Machine-learning estimates for known or invented materials (not simulated directly):

| Compound | Space group | Method | Plasma frequency [eV] |
|---|---|---|---|
| Mg3MoB4 | No. 6 | ML-r2SCAN meta-GGA | 3.80 |